# A fitted model's guesses for possibly hypothetical materials

[ML-r2SCAN+rVV10] Co10Mg2Sr3 in P21/m, #11: elastic constant C13 = 37 GPa